Estimates for ideal, clean interfaces

According to ML-estimated r²SCAN+rVV10, Fm-3m Rb2O(100) on P-3m1 La2O3(0001) has a work of separation of 0.27 J/m². At the ML-estimated r²SCAN+rVV10 level, hexagonal Sc₂O₂S(0001) grown on orthorhombic PdSe₂(001) shows a work of separation of 0.35 J/m².